Machine-learning estimates, not calculations

With estimated r2SCAN+rVV10, we obtain for rhombohedral molybdenum disulfide (0001) on top of cubic lead telluride (111) a W_sep of 0.28 J m⁻².
With estimated r2SCAN+rVV10, we obtain for rhenium(0001)/PdCoO2(01−12) (remark: this method has passed no lab check, and failed one on pairs that react) a W_sep of 2.81 J m⁻².
Calculations on cubic tantalum carbide (100) on top of orthorhombic Na2PtO2(010) with estimated r2SCAN+rVV10 (remark: this method failed a lab check: work of separation) yield a W_sep of 1.51 J m⁻².
Calculations on hexagonal Ru2B3(10-12) on top of rhombohedral molybdenum diboride (10-11) with estimated r2SCAN+rVV10 yield a W_sep of 5.11 J m⁻².
With estimated r2SCAN+rVV10, we obtain for trigonal IrGe4(0001) on top of hexagonal rhenium(0001) a W_sep of 3.63 J m⁻².
With estimated r2SCAN+rVV10, we obtain for orthorhombic zirconium disilicide (021) on top of tetragonal tantalum phosphide (103) a W_sep of 2.01 J m⁻².
Calculations on trigonal SrMg2N2(0001) on top of orthorhombic tin monosulfide (100) with estimated r2SCAN+rVV10 yield a W_sep of 0.54 J m⁻².
With estimated r2SCAN+rVV10, we obtain for hexagonal sodium phosphide (0001) on top of rhombohedral gallium oxide (0001) a W_sep of 2.37 J m⁻².
With estimated r2SCAN+rVV10, we obtain for tetragonal magnesium fluoride (110) on top of cubic silver molybdate (110) a W_sep of 0.6 J m⁻².
Calculations on hexagonal Hf5Ge3(10-11) on top of tetragonal Y2BiO2(103) with estimated r2SCAN+rVV10 yield a W_sep of 2.01 J m⁻².
Calculations on Fm-3m Al(111) on R-3 CrCl3(0001) with estimated r2SCAN+rVV10 (remark: this method failed a lab check: work of separation) yield a W_sep of 0.26 J m⁻².
Calculations on cubic Co2MnSn(100) on top of cubic cadmium selenide (100) with estimated r2SCAN+rVV10 (remark: this method failed a lab check: work of separation) yield a W_sep of 2.22 J m⁻².
With estimated r2SCAN+rVV10, we obtain for cubic HoTl(110) on top of hexagonal ThIr5(0001) a W_sep of 4.25 J m⁻².
Calculations on tetragonal Ba2ZrO4(001) on top of tetragonal barium trisulfide (001) with estimated r2SCAN+rVV10 yield a W_sep of 0.37 J m⁻².
Calculations on cubic LaPb3(111) on top of cubic sodium(111) with estimated r2SCAN+rVV10 yield a W_sep of 0.78 J m⁻².
Calculations on Pna21 MgGeN2(010) on Fm-3m LaP(100) with estimated r2SCAN+rVV10 yield a W_sep of 0.86 J m⁻².
With estimated r2SCAN+rVV10, we obtain for tetragonal hafnium dihydride (101) on top of rhombohedral calcium hexafluoroplatinate (01-12) (remark: this method failed a lab check: work of separation) a W_sep of 2.93 J m⁻².
Calculations on Cu(001) on BeO(10−10) (wurtzite structure) with estimated r2SCAN+rVV10 (remark: this method failed a lab check: a work of adhesion's change between two substrates) yield a W_sep of 0.74 J m⁻².
With estimated r2SCAN+rVV10, we obtain for trigonal platinum ditelluride (0001) on top of orthorhombic SrGd2O4(001) (remark: this method failed a lab check: work of separation) a W_sep of 0.47 J m⁻².
Calculations on orthorhombic titanium monosilicide (110) on top of hexagonal zirconium monotelluride (10-11) with estimated r2SCAN+rVV10 yield a W_sep of 2.53 J m⁻².
Calculations on cubic AuZn(110) on top of cubic tantalum(100) with estimated r2SCAN+rVV10 yield a W_sep of 3.64 J m⁻².
With estimated r2SCAN+rVV10, we obtain for tetragonal titanium aluminide (110) on top of tetragonal copper indium diselenide (110) (remark: this method failed a lab check: work of separation) a W_sep of 1.65 J m⁻².
With estimated r2SCAN+rVV10, we obtain for cubic Ti3InN(110) on top of cubic actinium dihydride (110) a W_sep of 2.32 J m⁻².
Calculations on monoclinic Ga4GeO8(20-1) on top of cubic aluminum antimonide (111)A with estimated r2SCAN+rVV10 yield a W_sep of 1.29 J m⁻².
Calculations on orthorhombic BiTi8O7(010) on top of tetragonal CuPN2(110) with estimated r2SCAN+rVV10 (remark: this method failed a lab check: work of separation) yield a W_sep of 2.27 J m⁻².
Calculations on tetragonal barium calcium tungstate (110) on top of cubic gallium arsenide (100) with estimated r2SCAN+rVV10 yield a W_sep of 1.51 J m⁻².
With estimated r2SCAN+rVV10, we obtain for cubic LaCd(110) on top of trigonal tantalum hemicarbide (01-11) a W_sep of 2.61 J m⁻².
With estimated r2SCAN+rVV10, we obtain for tetragonal TiGa3(001) on top of monoclinic niobium ditelluride (20-1) a W_sep of 1.3 J m⁻².
Calculations on hexagonal molybdenum phosphide (10-10) on top of tetragonal hafnium oxide (101) with estimated r2SCAN+rVV10 (remark: this method failed a lab check: work of separation) yield a W_sep of 1.1 J m⁻².
Calculations on monoclinic Cu6Sn5(100) on top of hexagonal rhenium(0001) with estimated r2SCAN+rVV10 yield a W_sep of 3.11 J m⁻².
With estimated r2SCAN+rVV10, we obtain for cubic HoHg(100) on top of tantalum nitride (10-11) (P-6m2) a W_sep of 3.63 J m⁻².
Calculations on I4/mmm OsAl2(101) on Immm Li2PdO2(001) with estimated r2SCAN+rVV10 yield a W_sep of 1.83 J m⁻².